ML-r²SCAN predicts that Mg3P2Rh4Ru2Sr in #216 has a bulk elastic modulus of 146 GPa.
ML-r2SCAN with HSE06's shift predicts that amorphous Zn68Zr21Hf11 oxynitride with 32% N (remark: a learned potential made the glass; this method failed a lab check) has a predicted Tauc bandgap E_g of 2.84 eV.
ML-r2SCAN with HSE06 band edges gives 6H-SiC(000-1) with a Ta2Co overlayer (remark: this method failed a lab check) a barrier height Φ_Bn of 1.25 eV.
ML-r²SCAN gives a MgY gate on a-SiO2 (remark: a learned potential made the glass; this method failed a lab check) a metal gate effective work function of 3.26 eV.
ML-r²SCAN predicts that a Ni3Co gate on a-HfSiO4, with 7 interfacial O atoms per nm² (remark: a learned potential made the glass; this method failed a lab check) has a metal gate effective work function of 5.85 eV.
ML-HSE06 gives the (110) surface of RuSb in P213 (from the bulk band edges) a valence band maximum below the vacuum level of 4.99 eV.
an ML model of a learned potential predicts that amorphous Ti66Si34 oxynitride with 29% N has a mass density of 3.76 g/cm3.
ML-r2SCAN with HSE06 band edges predicts that aluminum nitride (000-1) with a dititanium nitride overlayer (remark: this method failed a lab check) has a barrier height Φ_Bn of 2.04 eV.
ML-HSE06 gives C17H18O4S in #4 an ion-clamped dielectric constant of 2.72.
ML-r2SCAN with HSE06 band edges gives Ca5Si3 on InP(001) (remark: this method failed a lab check) a barrier height Φ_Bn of 0.17 eV.
ML-r2SCAN+rVV10 gives Al2OSr6 in #12 an E_form of -0.72 eV atom⁻¹.
ML-r²SCAN predicts that the (1 0 5) face of AgAu2Mg3 in #123 has a surface formation energy of 0.94 J/m^2.